Machine-learning estimates (not simulated directly)

Crystal & Space group & System & Theory & Remark & Result \\
\hline
KCr2In2F11 & P-1 & - & ML-r2SCAN+U and HSE06 & - & electronic permittivity 2.31 \\
monoclinic AlSb3O6 & No. 4 & O_Al + Al_O antisite pair, charge: 0 & ML-r²SCAN & - & energy to exchange two nearby atoms 7.11 eV \\
tetragonal CaY2Ga6S13 & No. 139 & - & ML-r²SCAN & - & static permittivity 13.1 \\
a-SiTeSe (atomic ratio Si:Te:Se = 44:33:23) & - & - & ML-r²SCAN & a learned potential made the glass & static dielectric constant 9.1 \\
orthorhombic Zr3SiC & No. 63 & - & ML-r²SCAN & - & plasma frequency 3.74 eV \\
orthorhombic Rh3IrAl4 & No. 47 & - & ML-r²SCAN & - & plasma frequency 4.53 eV \\
orthorhombic LaCd2VN4 & No. 31 & - & ML-r²SCAN & without LO-TO splitting & top optical phonon 810 cm-1 \\
amorphous Hf95Si3Al2 oxynitride with 50% N & - & - & ML-r2SCAN with HSE06's shift & a learned potential made the glass; this method failed a lab check & estimated Tauc gap 3.25 eV \\
Ca2NF & Fd-3m & Li on Ca's site & ML-r2SCAN with HSE06 band edges & further charges may be stable & transition level above valence band (0/-1) 0.85 eV \\
a-BN:H (51 at.% B, 37 at.% N and 12 at.% H, ρ = 2.640 g/cm³) & - & - & ML-r2SCAN+rVV10 & a learned potential made the glass & Young's modulus 367 GPa \\
cubic CsAgPdF6 & No. 225 & - & ML-r2SCAN+U & - & hole mass 3.8 m_e \\
monoclinic BaGa2As2 & No. 10 & (101)-oriented surface & ML-r²SCAN & - & surface energy 0.52 J/m2 \\
hexagonal Zr3NiGaAuAl3 & No. 174 & - & ML-r²SCAN & - & energy of formation -0.70 eV/atom \\
trigonal VAs2Te2 & No. 156 & temperature: 300 & ML-r2SCAN+rVV10 & - & mean lattice thermal conductivity with one isotope of each element at 300 K by the Boltzmann equation in r2SCAN 9.1 W/(m K) \\
tetragonal LaNiPtSb2 & No. 129 & (001)-oriented surface & ML-r²SCAN & - & work function 4.30 eV \\
CaFe4Ag2 & R-3m & - & ML-r²SCAN & - & estimated band gap 0.00 eV \\
monoclinic Cs3InP2 & No. 14 & - & ML-r2SCAN+rVV10 & - & hole mass 4.3 m_e \\
ScGa2/AlN(0001) Schottky contact & - & - & ML-r²SCAN & - & interface energy 1.63 J/m² \\
tetragonal CdSc2ZrO6 & No. 139 & - & ML-r²SCAN & - & electronic permittivity 4.36 \\
amorphous Si61Ge22Ti13B4 oxide & - & - & ML-r2SCAN+rVV10 & a learned potential made the glass & density 2.64 g/cm³ \\
tetragonal AgBe2GaS4 & No. 82 & - & ML-r²SCAN & - & energy of formation -0.87 eV/atom \\
Ti(0001)/B-terminated aluminium diboride-type TiB2(0001) interface & - & - & ML-r2SCAN+rVV10 & this method failed a lab check & work of separation 6.59 J/m² \\
CaRh on amorphous Al2O3 & - & - & ML-r²SCAN & a learned potential made the glass; this method failed a lab check & effective work function 3.33 eV \\
amorphous Sn56P22In17Si5 oxide & - & - & ML-r2SCAN+rVV10 & a learned potential made the glass & Young's modulus 95 GPa \\